# Properties predicted by machine learning for materials that may not exist

According to ML-r2SCAN+rVV10, the (10-3) surface of Cs4Bi2Te5 [P21/m] has a surface energy of 0.24 J/m². At the ML-r2SCAN+rVV10 with HSE06 band edges level, the Pd (111)/1L-BiOCl contact (remark: this method failed a lab check) shows an electron barrier of 0.07 eV. According to ML-r2SCAN+rVV10, ZnSnSbP [I212121] has a predicted band gap of 0.18 eV. According to ML-HSE06+SOC, In0.125Al0.8125Ga0.0625As0.6875P0.3125/Al0.25Ga0.75As0.625P0.375 on GaAs(110) (remark: this method failed a lab check) has an electron barrier from the first layer into the second of 0.19 eV. At the ML-r2SCAN with HSE06 band edges level, the vanadium self-interstitial in Ho3VNi3BiS10 [C2/c] (remark: further charges may be stable; 4f levels left out) shows a transition level above valence band (+1/0) of 1.23 eV. At the ML-DFT-r2SCAN level, a Mg3Nb electrode on SiO2 (remark: a learned potential made the glass; this method failed a lab check) shows an effective work function of 3.36 eV. According to ML-DFT-r2SCAN, amorphous Ti49Si31Ta20 oxynitride with 32% N (remark: a learned potential made the glass) has a formation energy of -2.26 eV/atom. According to ML-r2SCAN+rVV10, ThN (111)/PbO (100) (remark: this method failed a lab check) has a work of separation of 1.08 J/m². At the ML-DFT-r2SCAN level, CuAgBe4 [F-43m] shows a predicted band gap of 0.00 eV. At the ML-DFT-HSE06 level, W on Ta's site in KTa5O13 [P-4] (remark: further charges may be stable) shows a transition level above valence band (0/-1) of 4.01 eV. According to ML-r2SCAN+rVV10, Ge5As12S5 [P2/c] has an energy of formation of -0.10 eV per atom. At the ML-r2SCAN+rVV10 with HSE06 band edges level, Pnma GdAlO3(001) on Fd-3m Gd2Ti2O7(110) (remark: 4f levels left out) shows a valence offset (film less substrate) of 0.22 eV. According to ML-r2SCAN+rVV10, RuAl(110) on In2O3(11−20) (corundum structure) (remark: this method failed a lab check) has a work of separation of 2.28 J/m². At the ML-DFT-r2SCAN level, the a-SiO2/a-HfO2 heterostructure with a ternary oxide interlayer of 75 cation% Ag and 25 cation% C (remark: a learned potential made the glass; this method failed a lab check; the HfO2 is largely crystalline) shows a threshold shift of -0.923 V. According to ML-DFT-r2SCAN, amorphous silicon-boron-carbon (15 at.% Si, 26 at.% B and 59 at.% C, density 2.609 g/cm³) (remark: a learned potential made the glass) has a static dielectric constant of 14.3. According to ML-DFT-r2SCAN, Na6ZnF8 [R-3] has an electronic permittivity of 1.92.